Rough figures, taken from calculations and perturbed at random

approximate HSE06 gives the Si_Hf-V_O complex in ferroelectric orthorhombic HfO2 a binding energy of the pair in charge state -4 of 0.92 eV.